Approximate values: calculated results with some random noise added.

According to approximate HSE06, the binding energy (positive if they attract) (between neutral defects) for a defect pair of a zirconium dopant on a hafnium site and a niobium dopant on a hafnium site in monoclinic HfO2 equals -0.45 eV.
The entry for vacancy-mediated sulfur diffusion on the oxygen sublattice in HfO2 (P2_1/c, monoclinic, +2 charge state) records the approximate HSE06 migration barrier (within the (1 0 0) plane) as 2.9 eV.
At the approximate HSE06 level, the binding energy (positive if they attract) (Fermi level at mid-gap) for Cl on O's site next to Sn on Zn's site in wurtzite ZnO (P63mc) is about -1.41 eV.
System: H_i at the Si/Si0.75Ge0.25(001) heterointerface (1.66×10¹⁴ per cm²) (remark: the alloy is an ordered stand-in); functional: approximate HSE06; segregation energy (from the interior of Si0.75Ge0.25): about -0.05 eV.
The approximate HSE06 value of the binding energy (positive if they attract) (between neutral defects) for a defect pair of an indium-site vacancy and a magnesium dopant on an indium site in bixbyite In2O3 (Ia-3) is about 1.68 eV.
We report the approximate r²SCAN upper bound on the migration barrier (in all three dimensions) for Si migration by the vacancy mechanism in GeO2 (P42/mnm, rutile, on Ge's site, paired with a vacancy of Ge, charge -4) as 3.32 eV.
We report the approximate HSE06 binding energy (positive if they attract) (between neutral defects) for a defect pair of an interstitial lithium atom and a beryllium dopant on a gallium site in beta-Ga2O3 (C2/m) as 4.37 eV.
If you need the hole barrier from the first layer into the second for the junction between In0.1875Al0.75Ga0.0625N and In0.0625Al0.625Ga0.3125N, strained to GaN (0001) (remark: this method failed a lab check: barrier for holes), approximate HSE06+SOC gives about -0.03 eV.
For interstitial sodium at the interface of Si0.5Ge0.5 grown on (001)-oriented silicon (1.69×10¹⁴ per cm²) (remark: the alloy is an ordered stand-in), approximate HSE06 gives the segregation energy (from the interior of Si) as -0.24 eV.
